cubic ZrO2(111) on top of orthorhombic Si2N2O(100), coincidence cell 4 by ML-r2SCAN+rVV10 with HSE06 band edges => valence band lineup (film measured from the substrate) -0.74 eV
SnGe2O6 (P4_2/mnm) by ML-HSE => high-frequency dielectric constant 3.90
amorphous P85Lu15 oxide by ML-r2SCAN+rVV10 (remark: a learned potential made the glass) => elastic modulus (E) 55 GPa
Li4Sn3Mo2O14 (C2/c) by ML-r²SCAN => me* 2.34 m0
cubic CsPbBr3(110) on top of rhombohedral AgInO2(11-20) by ML-r2SCAN+rVV10 with HSE06 band edges => valence band lineup (film measured from the substrate) 1.34 eV
zirconium trisulfide (Cmcm), F_S center by ML-HSE (remark: further charges may be stable) => (+/0) donor level above the valence band 1.68 eV
BaAg (Pm-3m) by ML-r2SCAN+rVV10 => predicted bandgap 0.00 eV
V3Ca (Pm-3n), neutral Va_V center, V-rich by ML-r²SCAN => E_form 1.51 eV
a-La0.76Al0.19Hf0.05O0.6N0.62 by ML-r2SCAN+rVV10 (remark: a learned potential made the glass) => elastic modulus (E) 79 GPa
Cs4PbCu3 (P-43n), temperature: 300 by ML-r²SCAN => isotopically pure average lattice thermal conductivity at 300 K (r2SCAN, BTE) 0.303 W/m-K
(10-10)-oriented Th3Co9NiAs10 surface (P6_3/m) by an ML model of the study of adsorption in HSE06+D4 (starting from r2SCAN's structures) => energy of adsorption of hydrogen from D4-corrected HSE06 -0.86 eV
amorphous SiO2 with a MoNi overlayer by ML-r²SCAN (remark: a learned potential made the glass) => rigid work of separation 1.00 J/m2